Task: estimate the ML-r²SCAN+rVV10 result for the (101) surface of Na2SeS4 [Pnma].
Answer: γ_surf 0.3 J m-2

Task: estimate the ML-GW (G₀W₀@r²SCAN) result for the calcium zinc telluride Ca3ZnTe4 [P-43m, No. 215].
Answer: predicted bandgap 3.5 eV

Task: estimate the ML-r²SCAN+rVV10 result for a neutral S vacancy in Na3Sb17S27 [P1] (S-rich).
Answer: ΔE_f 1.0 eV

Task: estimate the ML-HSE06 + spin-orbit coupling result for the AlP/Si0.15625Ge0.84375 interface grown on Si0.25Ge0.75(001) (remark: this method failed a lab check).
Answer: CBO (Si0.15625Ge0.84375 − AlP) 0.5 eV

Q: What does ML-r²SCAN+rVV10 give for an ordered GeTe0.5S0.5(10-17) slab [R3m, No. 160]?
A: The γ_surf is 0.3 J m-2.

Q: What does ML-r2SCAN give for La3Ta2Al4CuRu [Pmmn, No. 59]?
A: The intraband plasma frequency is 2.4 eV.

Q: What does ML-r²SCAN+rVV10 give for the ZrSiS–1L-BiOCl interface?
A: The energy per unit area to separate the interface into unrelaxed slabs is 0.2 J m-2.

Task: estimate the ML-r²SCAN+rVV10 result for melt-quenched amorphous Al18.2Hf16.4Sr2.6O62.8 (remark: a learned potential made the glass).
Answer: Young's modulus (Y) 140 GPa